# ML estimates (not calculations)

1. GdB6 on c-BN(110): ML-r2SCAN with HSE06 band edges (remark: this method failed a lab check; 4f levels left out) n-type barrier height 2.12 eV
2. monoclinic K4Li2TiGe4O13 [C2/c]: ML-HSE06 optical dielectric constant 2.82